Values estimated by a neural network for known or invented materials (not first-principles results):

[ML-r2SCAN meta-GGA] LaCd2GaTe2S3 in P2/c, no. 13, at 300 K: lattice thermal conductivity (c) = 0.95 W/(m K)
[ML-r2SCAN meta-GGA] MnHfN in P4/nmm, no. 129: estimated band gap with spin-orbit coupling = 0.00 eV